Q: What does ML-r2SCAN+rVV10 give for Fr₂NaAlP₂ (space group Ibam)?
A: The energy of formation is -0.68 eV/atom.

Task: estimate the ML-HSE06+SOC result for the ZnₓMg₁₋ₓSe (x = 0.9375)–AlAs₁₋ₓPₓ (x = 0.375) heterointerface, pseudomorphic on Ge(001) (remark: this method failed a lab check).
Answer: hole barrier from the first layer into the second -0.40 eV

Task: estimate the ML-DFT-r2SCAN result for Ba₂CaCu₄O₈ (space group Cmmm).
Answer: shear modulus 50 GPa

Task: estimate the ML-r2SCAN+rVV10 result for Rh(001) in contact with B-terminated aluminium diboride-type ZrB₂(0001) (remark: this method failed a lab check).
Answer: work of separation 5.79 J/m²

Task: estimate the ML-r2SCAN+U result for Ba₄DyYU₂O₁₂ (001) (space group P2₁) (from the bulk band edges) (remark: 4f levels left out).
Answer: ionization energy 3.00 eV

Q: What does ML-r2SCAN+rVV10 give for monolayer α-In2Se3 (tetrahedral In down) on Nb(110)?
A: The unrelaxed work of separation is 5.50 J/m².

Task: estimate the ML-r2SCAN+rVV10 with HSE06 band edges result for the TiC(100)/ScBO₃(101̄4) interface (remark: this method failed a lab check).
Answer: electron barrier 2.52 eV

Q: What does ML-r2SCAN+rVV10 with HSE06 band edges give for Fm-3m Pd(111) on Fm-3m GeTe(100) (remark: this method failed a lab check)?
A: The electron barrier is 0.39 eV.

Q: What does ML-r2SCAN+rVV10 give for La at infinite dilution in Bi-II?
A: The heat of solution from its element is -1.79 eV.

Task: estimate the ML-DFT-r2SCAN result for Li₉Al₄Ga₂ (space group R3̄m).
Answer: plasma frequency 4.53 eV

Task: estimate the ML-r2SCAN+U result for the neutral V_O defect in CuNb₃O₈ (space group P2₁/m) (O-rich).
Answer: defect formation energy 4.79 eV

Task: estimate the ML-DFT-r2SCAN result for Ag₅Si₃F (100) (space group I4/mcm).
Answer: surface energy 0.56 J/m2